Machine-learning estimates, not calculations

Compound, Symmetry, System, Method, Remark, Result
diamond cubic Si, -, defect pair of Ni in an interstitial position and Cu in an interstitial position, ML-estimated HSE, -, binding energy (positive if they attract) (Cu_i(+1) + Ni_i(0) → Cu_i–Ni_i(+1)) 0.12 eV
m-ZrO2, -, defect pair of a W substitutional on Zr and an I substitutional on O, ML-estimated HSE, shallow levels aren't counted, transition level above valence band (+1/0) 4.27 eV
rutile SnO2, -, defect pair of Fe in an interstitial position and an In substitutional on Sn, ML-predicted HSE, shallow levels aren't counted, transition level above valence band (+2/+1) 1.32 eV
HfZrO4, "Pc, #7", "defect pair of Fe in an interstitial position and a C substitutional on O, an ordered alloy", estimated HSE, -, binding energy (positive if they attract) (C_O(+6) + Fe_i(+2) → C_O–Fe_i(+8)) -0.95 eV
zinc blende InP, -, "interstitial I diffusion, singly negative", ML-predicted r²SCAN, -, migration barrier 0.92 eV
monoclinic HfO2, "P21/c, #14", defect pair of Cr in an interstitial position and an Ag substitutional on Hf, ML-HSE, shallow levels aren't counted, transition level above valence band (+2/+1) 1.06 eV
corundum (Al2O3), -, defect pair of Be in an interstitial position and a Hf substitutional on Al, ML-predicted HSE, -, binding energy (positive if they attract) (between neutral defects) 1.51 eV
AlAs, F-43m, "Sb migration by the interstitial mechanism, zinc-blende, charge -1", ML-predicted r²SCAN, -, migration barrier 1.04 eV
zinc-blende GaAs, F-43m, As on Ga's site next to P on As's site, estimated HSE, -, binding energy (positive if they attract) (Fermi level at the valence band's top) -0.12 eV
wurtzite AlN, P63mc, C on Al's site next to Nb on Al's site, ML-HSE, shallow levels aren't counted, transition level below conduction band (0/-1) 1.58 eV
3C-SiC, "F-43m, #216", defect pair of a Bi substitutional on C and a Be substitutional on Si, estimated HSE, -, binding energy (positive if they attract) (Fermi level at mid-gap) 2.74 eV
rock salt MgO, -, defect pair of a Na substitutional on Mg and a Ge substitutional on Mg, ML-estimated HSE, -, binding energy (positive if they attract) (between neutral defects) 4.26 eV
β-Ga2O3, -, "interstitial Fe diffusion, net charge 0", estimated r²SCAN, -, migration barrier 0.18 eV
cubic BAs, -, defect pair of a F substitutional on As and a Be substitutional on B, ML-predicted HSE, -, binding energy (positive if they attract) (Be_B(-1) + F_As(+2) → Be_B–F_As(+1)) 2.17 eV
zinc blende ZnS, -, "Ge–vacancy pair moving on the Zn sublattice, net charge 0", surrogate r²SCAN, -, migration barrier 1.82 eV
hexagonal La2O3, P-3m1, interstitial H next to interstitial Na, ML-HSE, shallow levels aren't counted, transition level above valence band (+2/0) 3.21 eV
rutile TiO2, -, defect pair of N in an interstitial position and a Sr substitutional on Ti, ML-predicted HSE, -, binding energy (positive if they attract) (Sr_Ti(-2) + N_i(+1) → Sr_Ti–N_i(-1)) 0.38 eV
garnet Y3Al5O12, -, "C–vacancy pair moving on the O sublattice, net charge 0", ML-predicted r²SCAN, -, migration barrier 1.83 eV
low quartz (SiO2), -, defect pair of H in an interstitial position and Cr in an interstitial position, ML-predicted HSE, shallow levels aren't counted, transition level above valence band (+1/0) 4.64 eV
diamond-cubic Ge, -, "Re–vacancy pair moving on the Ge sublattice, singly positive", estimated r²SCAN, -, migration barrier 1.58 eV
zinc blende CdTe, -, "interstitial Mo diffusion, singly positive", ML-r²SCAN, -, migration barrier 0.72 eV
cubic diamond (C), -, defect pair of Ti at a substitutional site and Te at a substitutional site, ML-predicted HSE, shallow levels aren't counted, transition level below conduction band (+1/0) 1.7 eV
Si2N2O, Cmc21, Ca on Si's site next to In on Si's site, surrogate HSE, -, binding energy (positive if they attract) (Fermi level at the conduction band's bottom) -1.37 eV
alpha-quartz GeO2, "P3121, #152", defect pair of a Ga substitutional on O and a Fe substitutional on Ge, surrogate HSE, -, binding energy (positive if they attract) (Fe_Ge(-1) + Ga_O(+1) → Fe_Ge–Ga_O(0)) 2.43 eV